## Al₈In₃BiO₁₈(100) (Pnnm, orthorhombic)
an ML model of the study of adsorption in HSE06 (starting from r²SCAN's structures) results
E_ads of OH (HSE06): 1.22 eV

## LaSbS₃(101) (C2/c, monoclinic)
ML-r2SCAN results
meta-GGA (r2SCAN) adsorption energy for *C: 4.40 eV

## SrCuIn₅(114) (I4̄m2, tetragonal)
an ML model of the study of adsorption in HSE06+D4 (starting from r²SCAN's structures) results
adsorption energy of oxygen from HSE06 with the D4 dispersion correction: -0.15 eV

## CoN (F-43m), (111) surface
an ML model of the study of adsorption in HSE06+D4 (starting from r²SCAN's structures) results
adsorption energy of sulfur from HSE06 with the D4 dispersion correction: -0.95 eV

## Sc₅Bi(010) (Cmmm, orthorhombic)
ML-r2SCAN results
DFT-r2SCAN H₂O adsorption energy: -1.11 eV

## Cu₃Se₂(110) (Cmcm, orthorhombic)
ML-RPBE results
ΔE_O (RPBE): 2.05 eV

## Ta₅Ge₃B(101̄0) (P6₃/mcm, hexagonal)
ML-RPBE results
ΔE_N (RPBE): -1.40 eV

## VOs₁₂CuZn₂(111) (I4/mmm, tetragonal)
ML-RPBE results
NH₂ adsorption energy (RPBE): -0.47 eV

## LaYRuCu(100) (F4̄3m, cubic)
ML-RPBE results
ΔE_O (RPBE): -2.15 eV

## MgPtIn₄(213) (I4/mcm, tetragonal)
an ML model of the study of adsorption in HSE06+D4 (starting from r²SCAN's structures) results
CO adsorption energy (HSE06+D4): -1.01 eV

## SrGa₂As₂(210) (P2/m, monoclinic)
an ML model of the study of adsorption in HSE06 (starting from r²SCAN's structures) results
E_ads of CO (HSE06): -0.25 eV

## TiPdAs (C2/m), (112) surface
ML-RPBE results
ΔE_O (RPBE): -1.23 eV

## Nb₂RhAu(201) (P4/mmm, tetragonal)
ML-RPBE results
ΔE_O (RPBE): -1.93 eV

## Lu₂Ga₂Sn(201) (P4/mbm, tetragonal)
ML-r2SCAN results
meta-GGA (r2SCAN) adsorption energy for *H: -0.60 eV

## Ta₃V(150) (Immm, orthorhombic)
ML-r2SCAN results
meta-GGA (r2SCAN) adsorption energy for *H: -1.08 eV

## Zr₂AlN MAX phase(0001)
ML-RPBE results
ΔE_H (RPBE): -1.32 eV

## HfCr₃(0001) (P3m1, trigonal)
ML-r2SCAN results
meta-GGA (r2SCAN) adsorption energy for *H: -1.02 eV

## YC₈(111) (Fmmm, orthorhombic)
ML-RPBE results
ΔE_H (RPBE): -0.22 eV

## Ga4SbP3 (P-43m), (100) surface
an ML model of the study of adsorption in HSE06 (starting from r²SCAN's structures) results
HSE06-calculated hydrogen adsorption energy ΔE_H: -0.04 eV

## Tb₂Fe₅Si₂Bi₄(010) (Ibam, orthorhombic)
ML-RPBE results
ΔE_C (RPBE): 3.09 eV

## ZnAl₅(001) (Cmmm, orthorhombic)
ML-BEEF-vdW, on RPBE's structures results
adsorption energy ΔE_C calculated with the BEEF-vdW functional: 2.85 eV

## Cs₆Ca₂CdF₁₅(131) (Cmmm, orthorhombic)
ML-r2SCAN results
meta-GGA (r2SCAN) adsorption energy for *O: 2.65 eV

## Ni4PAl3 (Im-3m), (110) surface
an ML model of the study of adsorption in HSE06 (starting from r²SCAN's structures) results
E_ads of CO (HSE06): -1.12 eV

## ScPd2P (Pnma), (110) surface
an ML model of the study of adsorption in HSE06+D4 (starting from r²SCAN's structures) results
adsorption energy of hydrogen from HSE06 with the D4 dispersion correction: -0.74 eV